Values estimated by a neural network for real and hypothetical materials:

compound, symmetry, system, theory, remark, result
amorphous Si5As21Se15S59, -, -, ML-r²SCAN+D3, a learned potential made the glass, form. energy -0.08 eV per atom
TaMo2Sn, No. 131, -, ML-r²SCAN, -, predicted energy gap 0.00 eV
"SrHf0.25Zr0.75O3–YLuO3 heterointerface, coherently strained to (001)-oriented Ba0.5Sr0.5ZrO3", -, -, an ML model of a dielectric-dependent hybrid + SOC, this method failed a lab check, valence band offset (SrZr0.75Hf0.25O3 relative to YLuO3) -0.83 eV
CsCl(110) (Pm-3m) deposited on SiGe(110) (F-43m), -, -, ML-r²SCAN+rVV10, this method failed a lab check, work of separation (WoS) 0.31 J/m²
CeHfSi4, No. 38, -, ML-r²SCAN, -, G-modulus 78 GPa
amorphous Si62Sr29B9 oxynitride with 20% N, -, -, ML-r²SCAN+rVV10, a learned potential made the glass, elastic modulus (E) 73 GPa
CaSc2Si2, No. 64, -, ML-r²SCAN, -, E_f -0.63 eV per atom
Ni2Cu8Zn, C2/m, -, ML-r²SCAN, -, free-carrier plasma frequency 6.22 eV
BaCaGaGeN, No. 11, -, ML-PBEsol, -, G-modulus 32.0 GPa
Ca8Te5(111) slab, No. 12, -, ML-r²SCAN, -, WF 2.62 eV
LiSbS2(010) slab, No. 14, -, ML-r²SCAN, -, ionization potential (IP) 5.51 eV
alpha-Cr, -, dilute Sn impurity, ML-r²SCAN, -, enthalpy of dissolution of the solute from its elemental form 1.06 eV